A fitted model's guesses for possibly hypothetical materials (not simulated directly):

ML-hybrid DFT (HSE06) run on GeTeSe (space group I41/a, no. 88), (001) surface plane, from the bulk band edges finished: IP = 5.78 eV
ML-DFT (r2SCAN) run on a-Si0.65Ta0.24Ti0.11O1.06N0.707 (remark: a learned potential made the glass) finished: estimated bandgap with tail states = 2.11 eV
ML-DFT (r2SCAN) run on stack with a mixed oxide of titanium (75%) and lead (25%) between amorphous SiO2 and amorphous HfO2 (remark: a learned potential made the glass; this method failed a lab check; the HfO2 is largely crystalline) finished: threshold voltage shift ΔV_th = -0.296 V
ML-r2SCAN+U run on Ba5CaFe4Ga2Si3O21 (space group P2) finished: shear modulus = 40.6 GPa
ML-DFT (r2SCAN) run on diamond(100)/CoAl interface finished: interface energy E_int = 4.06 J/m²
ML-r2SCAN with HSE06 band edges run on GaN(000-1)/Lu3Si5 interface (remark: this method failed a lab check) finished: n-type barrier height = -0.03 eV
an ML model of a learned potential run on amorphous 75SiO2–16.9La2O3–8.1Y2O3 (mol%) finished: density = 3.86 g cm⁻³
ML-r2SCAN+rVV10 run on AlGaSb2 (space group P4/nmm) finished: estimated bandgap = 0.00 eV